formula & functional & remark & barrier height for electrons going from the first layer to the second layer [eV] \\
\hline
LaGaO$_{3}$/PbGe$_{0.75}$Hf$_{0.25}$O$_{3}$ grown on SrTiO$_{3}$(001) & an ML model of a dielectric-dependent hybrid with spin–orbit coupling & this method failed a lab check & -1.8 \\
β-Ga$_{0.5}$Al$_{1.5}$O$_{3}$/β-AlGa$_{0.75}$In$_{0.25}$O$_{3}$ grown on β-Al$_{0.5}$Ga$_{1.5}$O$_{3}$(001) & an ML model of a dielectric-dependent hybrid with spin–orbit coupling & this method failed a lab check & -0.8 \\
AgTaO3/La0.5Y0.5Al0.25Sc0.75O3 on La0.5Bi0.5GaO3(001) & an ML model of a dielectric-dependent hybrid with spin–orbit coupling & this method failed a lab check & 2.6 \\
CaTiO$_{3}$/AgNbO$_{3}$ grown on BiScO$_{3}$(001) & an ML model of a dielectric-dependent hybrid with spin–orbit coupling & this method failed a lab check & -0.7 \\
LaScO$_{3}$/BaSn$_{0.5}$Zr$_{0.5}$O$_{3}$ grown on SrTiO$_{3}$(001) & an ML model of a dielectric-dependent hybrid with spin–orbit coupling & this method failed a lab check & 0.0 \\
β-Al$_{1.25}$In$_{0.25}$Ga$_{0.5}$O$_{3}$/β-AlGa$_{0.5}$In$_{0.5}$O$_{3}$ grown on β-Al$_{0.75}$In$_{0.5}$Ga$_{0.75}$O$_{3}$(010) & an ML model of a dielectric-dependent hybrid with spin–orbit coupling & this method failed a lab check & -0.6 \\
BaZrO$_{3}$/SrTi$_{0.25}$Zr$_{0.75}$O$_{3}$ grown on NdScO$_{3}$(001) & an ML model of a dielectric-dependent hybrid with spin–orbit coupling & this method failed a lab check & -0.4 \\
PbTiO$_{3}$/PbHfO$_{3}$ grown on PbSnO$_{3}$(001) & an ML model of a dielectric-dependent hybrid with spin–orbit coupling & this method failed a lab check & 0.9 \\
NaSbO3/KTa0.75Nb0.25O3 on AgNbO3(001) & an ML model of a dielectric-dependent hybrid with spin–orbit coupling & this method failed a lab check & 0.9 \\
β-AlGaO$_{3}$/β-Ga$_{2}$O$_{3}$ grown on β-Al$_{0.5}$Ga$_{1.5}$O$_{3}$(001) & an ML model of a dielectric-dependent hybrid with spin–orbit coupling & this method failed a lab check & -0.9 \\
KNbO$_{3}$/SrGe$_{0.75}$Zr$_{0.25}$O$_{3}$ grown on LaSc$_{0.75}$In$_{0.25}$O$_{3}$(001) & an ML model of a dielectric-dependent hybrid with spin–orbit coupling & this method failed a lab check & 1.3 \\
β-Al$_{0.5}$In$_{0.25}$Ga$_{1.25}$O$_{3}$/β-Al$_{1.25}$In$_{0.25}$Ga$_{0.5}$O$_{3}$ grown on β-Al$_{1.25}$Ga$_{0.75}$O$_{3}$(010) & an ML model of a dielectric-dependent hybrid with spin–orbit coupling & this method failed a lab check & 0.6 \\